| formula | symmetry | case | functional | remark | result |
|---|---|---|---|---|---|
| Fe in Ir at 600 K | - | - | ML-r²SCAN | - | Gibbs energy of GB segregation -0.16 eV |
| tetragonal In<sub>2</sub>SiSe | I-42d | In-site vacancy (VIn) | ML-HSE06 | further charges may be stable | charge-state transition level (1+/0) referenced to the VBM 0.51 eV |
| 2L-SrMgP<sub>2</sub>S<sub>6</sub> | - | - | ML-r2SCAN+rVV10 | this method failed a lab check | interfacial work of separation 0.227 J m⁻² |
| monoclinic Mg<sub>2</sub>Sn<sub>2</sub>As<sub>3</sub>P | C2 | - | ML-r2SCAN+rVV10 | - | Tr(κ<sub>L</sub>)/3 of the isotopically pure material at 300 K (BTE, r2SCAN functional) 12.6 W/m·K |